CaBiO2I [Cmcm] / ML-r2SCAN shifted to the HSE06 gap / reciprocal dispersive power 21.1
MnCdPbF6 [P-31m] / ML-r2SCAN+U shifted to the HSE06 gap / reciprocal dispersive power 39.1